At the ML-r²SCAN level, trigonal sodium magnesium zirconium nitride NaMg2Zr5N4 (0001) (P-3m1, no. 164) shows a surface energy σ of 0.45 J/m2.